Estimates from a network trained on simulations (not first-principles results)

When ErAs on a c-BN(001) substrate is calculated with ML-r2SCAN with HSE06 band edges (remark: this method failed a lab check; 4f levels left out), the electron Schottky barrier is 3.68 eV.
When V₄As₃ on a GaN(0001̄) substrate is calculated with ML-r2SCAN with HSE06 band edges (remark: this method failed a lab check), the electron Schottky barrier is 0.85 eV.
When Ni on SiGe(110) is calculated with ML-r2SCAN with HSE06 band edges (remark: this method failed a lab check), the electron Schottky barrier is 0.71 eV.
When ZrCr₂ on a Si(111) substrate, with segregated Ir is calculated with ML-r2SCAN with HSE06 band edges (remark: this method failed a lab check), the electron Schottky barrier is 0.40 eV.
When NbAl3 on AlN(10-10) is calculated with ML-r2SCAN with HSE06 band edges (remark: this method failed a lab check), the electron Schottky barrier is 2.50 eV.
When Ti₂Ga₃ on an AlN(0001) substrate is calculated with ML-r2SCAN with HSE06 band edges (remark: this method failed a lab check), the electron Schottky barrier is 2.59 eV.
We ran ML-r2SCAN with HSE06 band edges on CoGa₃ on a BeTe(110) substrate (remark: this method failed a lab check) and found that its electron Schottky barrier is 1.72 eV.
We ran ML-r2SCAN with HSE06 band edges on PtPb4 on ZnO(0001) (remark: this method failed a lab check) and found that its electron Schottky barrier is -0.40 eV.
When RhSn on a GaN(0001̄) substrate is calculated with ML-r2SCAN with HSE06 band edges (remark: this method failed a lab check), the electron Schottky barrier is 1.66 eV.
When MoAl₅ on a Cd₂SeTe(001) substrate is calculated with ML-r2SCAN with HSE06 band edges (remark: this method failed a lab check), the electron Schottky barrier is -0.17 eV.
We ran ML-r2SCAN with HSE06 band edges on MgEr on a BeTe(001) substrate (remark: this method failed a lab check; 4f levels left out) and found that its electron Schottky barrier is 1.11 eV.
When ZrZn on an AlGaSb₂(110) substrate is calculated with ML-r2SCAN with HSE06 band edges (remark: this method failed a lab check), the electron Schottky barrier is 0.34 eV.
When VRh on a diamond(110) substrate is calculated with ML-r2SCAN with HSE06 band edges (remark: this method failed a lab check), the electron Schottky barrier is 4.22 eV.
We ran ML-r2SCAN with HSE06 band edges on Mg₂Au on a BAs(001) substrate (remark: this method failed a lab check) and found that its electron Schottky barrier is 1.31 eV.
We ran ML-r2SCAN with HSE06 band edges on ScPd₃ on a Ge(111) substrate (remark: this method failed a lab check) and found that its electron Schottky barrier is 0.58 eV.
When WRh3 on c-BN(001) is calculated with ML-r2SCAN with HSE06 band edges (remark: this method failed a lab check), the electron Schottky barrier is 3.43 eV.
We ran ML-r2SCAN with HSE06 band edges on YZn₁₂ on a Si(100) substrate, with segregated Se (remark: this method failed a lab check) and found that its electron Schottky barrier is 0.31 eV.
When Sc₅Si₃ on a Si(111) substrate, with segregated Ti is calculated with ML-r2SCAN with HSE06 band edges (remark: this method failed a lab check), the electron Schottky barrier is 0.20 eV.
When MgCu₂ on a ZnTe(001) substrate is calculated with ML-r2SCAN with HSE06 band edges (remark: this method failed a lab check), the electron Schottky barrier is 0.87 eV.
When TaV2 on Si(001) is calculated with ML-r2SCAN with HSE06 band edges (remark: this method failed a lab check), the electron Schottky barrier is 0.44 eV.
We ran ML-r2SCAN with HSE06 band edges on Li on AlN(0001) (remark: this method failed a lab check) and found that its electron Schottky barrier is 1.92 eV.
When HfAl₃ on a diamond(110) substrate is calculated with ML-r2SCAN with HSE06 band edges (remark: this method failed a lab check), the electron Schottky barrier is 4.36 eV.
When ErZn₁₂ on an O-terminated diamond(110) substrate is calculated with ML-r2SCAN with HSE06 band edges (remark: this method failed a lab check; 4f levels left out), the electron Schottky barrier is 3.74 eV.
We ran ML-r2SCAN with HSE06 band edges on MoB on a Cd₂SeTe(110) substrate (remark: this method failed a lab check) and found that its electron Schottky barrier is -0.26 eV.
We ran ML-r2SCAN with HSE06 band edges on HfNi₂Si₂ on a Ga₂AsP(110) substrate (remark: this method failed a lab check) and found that its electron Schottky barrier is 1.02 eV.
When TaB₂ on a diamond(100) substrate is calculated with ML-r2SCAN with HSE06 band edges (remark: this method failed a lab check), the electron Schottky barrier is 4.32 eV.
When ZrSi2 on GaN(10-10) is calculated with ML-r2SCAN with HSE06 band edges (remark: this method failed a lab check), the electron Schottky barrier is 0.74 eV.
When LaIr₂ on a Cd₂SeTe(001) substrate is calculated with ML-r2SCAN with HSE06 band edges (remark: this method failed a lab check), the electron Schottky barrier is -0.27 eV.
When VIr₃ on a 3C-SiC(110) substrate is calculated with ML-r2SCAN with HSE06 band edges (remark: this method failed a lab check), the electron Schottky barrier is 0.76 eV.
We ran ML-r2SCAN with HSE06 band edges on VB₂ on an AlN(0001) substrate (remark: this method failed a lab check) and found that its electron Schottky barrier is 2.80 eV.
When PdCoO₂ on a 6H-SiC(0001) substrate is calculated with ML-r2SCAN with HSE06 band edges (remark: this method failed a lab check), the electron Schottky barrier is 1.47 eV.
When Ti5Si3 on β-Ga2O3(-201) is calculated with ML-r2SCAN with HSE06 band edges (remark: this method failed a lab check), the electron Schottky barrier is -0.23 eV.